# Neural-network predictions for real and hypothetical materials

With ML-DFT-r2SCAN, we obtain for Tl2TiS3 (Pnma) an electron polaron coupling constant α of 2.96.